crystal; symmetry; case; theory; activation energy for migration [eV]
CoZn23Cd8Te32; P-42m, no. 111; diffusion of interstitial Zn, ion charge: 1, path: the easiest; ML-r2SCAN on a learned potential's paths; 0.6
Ge4S3; Pnnm, no. 58; diffusion of interstitial S, path: the easiest; ML-r2SCAN+rVV10 on a learned potential's paths; 0.6
NaInTe2; R-3m; Na migration by the interstitial mechanism, path: the easiest; ML-r2SCAN on a learned potential's paths; 0.3
TiO2; R3; O migration by the vacancy mechanism, charge: -2, path: the easiest; ML-r2SCAN on a learned potential's paths; 0.8